# Estimates from a network trained on simulations

| formula | method | remark | result |
|---|---|---|---|
| In$_x$Ga$_{1-x}$As (x = 0.875)/GaAs interface (substrate: ZnTe(001)) | ML-HSE06 with spin–orbit coupling | this method failed a lab check | hole barrier from In$_{0.875}$Ga$_{0.125}$As into GaAs -0.26 eV |
| Al$_x$Ga$_{1-x}$As (x = 0.8125)/GaAs$_{1-x}$Sb$_x$ (x = 0.75) interface (substrate: GaSb(110)) | ML-HSE06 with spin–orbit coupling | this method failed a lab check | hole barrier from Al$_{0.8125}$Ga$_{0.1875}$As into GaAs$_{0.25}$Sb$_{0.75}$ -0.70 eV |
| In$_{0.4375}$Al$_{0.3125}$Ga$_{0.25}$P/GaAs interface (substrate: Al$_{0.1875}$Ga$_{0.8125}$P(001)) | ML-HSE06 with spin–orbit coupling | this method failed a lab check | hole barrier from In$_{0.4375}$Al$_{0.3125}$Ga$_{0.25}$P into GaAs -0.72 eV |
| Zn$_x$Cd$_{1-x}$Se (x = 0.25)/Cd$_x$Mg$_{1-x}$Se (x = 0.1875) interface (substrate: In$_{0.375}$Al$_{0.625}$As(001)) | ML-HSE06 with spin–orbit coupling | this method failed a lab check | hole barrier from Zn$_{0.25}$Cd$_{0.75}$Se into Cd$_{0.1875}$Mg$_{0.8125}$Se 0.67 eV |
| Al$_x$Ga$_{1-x}$As (x = 0.625)/Zn$_{0.9375}$Mg$_{0.0625}$S$_{0.3125}$Se$_{0.6875}$ interface (substrate: Si$_{0.75}$Ge$_{0.25}$(001)) | ML-HSE06 with spin–orbit coupling | this method failed a lab check | hole barrier from Al$_{0.625}$Ga$_{0.375}$As into Zn$_{0.9375}$Mg$_{0.0625}$S$_{0.3125}$Se$_{0.6875}$ 0.92 eV |
| GaAs/GaAs$_{1-x}$P$_x$ (x = 0.3125) interface (substrate: InP(001)) | ML-HSE06 with spin–orbit coupling | this method failed a lab check | hole barrier from GaAs into GaAs$_{0.6875}$P$_{0.3125}$ 0.05 eV |
| GaAs/In$_{0.3125}$Ga$_{0.6875}$As$_{0.3125}$P$_{0.6875}$ interface (substrate: GaAs(001)) | ML-HSE06 with spin–orbit coupling | this method failed a lab check | hole barrier from GaAs into In$_{0.3125}$Ga$_{0.6875}$As$_{0.3125}$P$_{0.6875}$ 0.26 eV |
| Zn0.125Cd0.875Se/In0.1875Al0.8125As0.125Sb0.875 on In0.3125Ga0.6875Sb(110) | ML-HSE06 with spin–orbit coupling | this method failed a lab check | hole barrier from Zn$_{0.125}$Cd$_{0.875}$Se into In$_{0.1875}$Al$_{0.8125}$As$_{0.125}$Sb$_{0.875}$ -1.11 eV |